Estimated by a model fitted to DFT

Calculations on F-43m YNiSb(110) on Pmn21 Ag3PS4(100) with ML-r2SCAN+rVV10 yield a work of separation per unit area of 1.96 J/m^2.

With ML-r2SCAN+rVV10, we obtain for Na(110) on Sc-ended ScB2(11−21) (aluminium diboride structure) (remark: this method has passed no lab check, and failed one on pairs that react) an interface separation energy of 0.78 J/m^2.

With ML-r2SCAN+rVV10, we obtain for cubic Cu(100)/cubic MgSe(100) (remark: this method failed a lab check: work of separation) a work of separation per unit area of 1.1 J/m^2.

With ML-r2SCAN+rVV10, we obtain for Fm-3m Au(100) on P213 RuSi(100) (remark: this method failed a lab check: work of separation) a work of separation per unit area of 2.71 J/m^2.

With ML-r2SCAN+rVV10, we obtain for tetragonal Cu2ZnSnS4(100)/tetragonal Sr2ZnN2(001) a work of separation per unit area of 0.73 J/m^2.

Calculations on tetragonal MoO2(001)/cubic Na(111) with ML-r2SCAN+rVV10 yield a work of separation per unit area of 1.36 J/m^2.

With ML-r2SCAN+rVV10, we obtain for tetragonal ScPO4(100)/orthorhombic Ca3GeO(110) a work of separation per unit area of 1.47 J/m^2.

With ML-r2SCAN+rVV10, we obtain for cubic LaH2(111)/hexagonal Sc5Si3(0001) a work of separation per unit area of 1.61 J/m^2.

Calculations on hexagonal Sm(0001)/cubic Cu3Au(100) with ML-r2SCAN+rVV10 yield a work of separation per unit area of 2.99 J/m^2.

With ML-r2SCAN+rVV10, we obtain for hexagonal MoP(10-11)/cubic NaCl(100) (remark: this method failed a lab check: work of separation) a work of separation per unit area of 0.44 J/m^2.

Calculations on P63/mmc Hf(10-11) on Cmcm La3TaO7(001) with ML-r2SCAN+rVV10 (remark: this method failed a lab check: work of separation) yield a work of separation per unit area of 2.3 J/m^2.

With ML-r2SCAN+rVV10, we obtain for cubic PdCu3(100)/hexagonal Nb5N6(10-10) a work of separation per unit area of 3.48 J/m^2.

With ML-r2SCAN+rVV10, we obtain for hexagonal TaB2(10-11)/orthorhombic FeAl3Si2(110) a work of separation per unit area of 2.63 J/m^2.

Calculations on Fm-3m Pt(111) on Im-3m Nb(100) with ML-r2SCAN+rVV10 yield a work of separation per unit area of 5.42 J/m^2.

With ML-r2SCAN+rVV10, we obtain for R-3m Bi3Se4(0001) on Fm-3m LiF(100) (remark: this method failed a lab check: work of separation) a work of separation per unit area of 0.17 J/m^2.

With ML-r2SCAN+rVV10, we obtain for orthorhombic Si2N2O(100)/tetragonal KAgO(110) a work of separation per unit area of 0.95 J/m^2.

Calculations on cubic NaF(100)/rhombohedral KBrO3(11-20) with ML-r2SCAN+rVV10 yield a work of separation per unit area of 0.34 J/m^2.

With ML-r2SCAN+rVV10, we obtain for cubic HfRu(100)/orthorhombic ZnSiN2(010) (remark: this method failed a lab check: work of separation) a work of separation per unit area of 3.28 J/m^2.

Calculations on a Ce(111) coating on YF3(001) with ML-r2SCAN+rVV10 (remark: this method failed a lab check: a work of adhesion's change between two substrates) yield an interface separation energy of 1.2 J/m^2.

Calculations on F-43m VFeSb(100) on P21/c NdS2(100) with ML-r2SCAN+rVV10 yield a work of separation per unit area of 2 J/m^2.

With ML-r2SCAN+rVV10, we obtain for an Os(0001) coating on rutile-type GeO2(100) (remark: this method failed a lab check: a work of adhesion's change between two substrates) an interface separation energy of 1.34 J/m^2.

Calculations on cubic K2Te(111)/rhombohedral MgB9N(0001) with ML-r2SCAN+rVV10 yield a work of separation per unit area of 0.74 J/m^2.

With ML-r2SCAN+rVV10, we obtain for monoclinic PrCuS2(001)/hexagonal CaAgAs(10-10) a work of separation per unit area of 1.18 J/m^2.

With ML-r2SCAN+rVV10, we obtain for hexagonal Nb3S4(11-20)/rhombohedral LaCuO2(11-20) (remark: this method failed a lab check: work of separation) a work of separation per unit area of 0.84 J/m^2.

Calculations on trigonal Ti2O(0001)/cubic LaRh2(100) with ML-r2SCAN+rVV10 yield a work of separation per unit area of 4.32 J/m^2.

With ML-r2SCAN+rVV10, we obtain for hexagonal ZnO(11-20)/rhombohedral BiFeO3(11-20) a work of separation per unit area of 1.56 J/m^2.

Calculations on orthorhombic K2PtS2(001)/rhombohedral Ba2NF(10-14) with ML-r2SCAN+rVV10 yield a work of separation per unit area of 0.41 J/m^2.

With ML-r2SCAN+rVV10, we obtain for a Ba(110) coating on ScB2(10−11) (remark: this method has passed no lab check, and failed one on pairs that react) an interface separation energy of 1.55 J/m^2.

Calculations on TaN(11-20) (P-6m2)/cubic TiN(100) with ML-r2SCAN+rVV10 yield a work of separation per unit area of 3.39 J/m^2.

With ML-r2SCAN+rVV10, we obtain for hexagonal TaB2(10-12)/cubic Co2MnGa(100) a work of separation per unit area of 4.69 J/m^2.

Calculations on hexagonal Ru2B3(10-11)/orthorhombic Pd7Se4(010) with ML-r2SCAN+rVV10 yield a work of separation per unit area of 2.95 J/m^2.

Calculations on cubic Ir(110)/trigonal ZrSe2(0001) with ML-r2SCAN+rVV10 (remark: this method failed a lab check: work of separation) yield a work of separation per unit area of 1.64 J/m^2.